Machine-learning estimates, not calculations

Crystal; Method; Remark; Result
I4/mmm La2BiO2(103) on Im-3m Nb(110); surrogate r²SCAN+rVV10; -; separation work 2.1 J m⁻²
P4/mbm Hf3Ge2 (111)/I-42d MgGeP2 (110); surrogate r²SCAN+rVV10; this method failed a lab check: work of separation; separation work 2.8 J m⁻²
Mo (110)/Li2CO3 (001) interface; surrogate r²SCAN+rVV10; this method failed a lab check: a work of adhesion's change between two substrates; ideal work of separation (W_sep) 0.5 J m⁻²
Fm-3m Pd (100)/Pnnm Pd2B (010); surrogate r²SCAN+rVV10; -; separation work 3.3 J m⁻²
Pnma Cr3C2 (001)/P-3m1 Er2O2Se (0001); surrogate r²SCAN+rVV10; this method failed a lab check: work of separation; separation work 2 J m⁻²
Fm-3m Au(100) on R-3m PtTe(0001); surrogate r²SCAN+rVV10; -; separation work 1.2 J m⁻²
P63/mmc Ti3AlC2 (0001)/Pm-3m LuPd (111); surrogate r²SCAN+rVV10; -; separation work 3.2 J m⁻²
I4/mmm Ca4As2O (001)/F-43m InAs (100); surrogate r²SCAN+rVV10; -; separation work 0.9 J m⁻²
CuZn (110)/TaN-terminated Ta2N (10−11) interface; surrogate r²SCAN+rVV10; this method has passed no lab check, and failed one on pairs that react; ideal work of separation (W_sep) 2.5 J m⁻²
Mg (0001)/Mo-terminated MoB2 (0001) interface; surrogate r²SCAN+rVV10; this method has passed no lab check, and failed one on pairs that react; ideal work of separation (W_sep) 2.6 J m⁻²
P-3m1 Ti2O(10-10) on P3121 GeO2(10-10); surrogate r²SCAN+rVV10; this method failed a lab check: work of separation; separation work 4.9 J m⁻²
Fm-3m DyH2 (110)/P42/mnm V8N (100); surrogate r²SCAN+rVV10; -; separation work 2.5 J m⁻²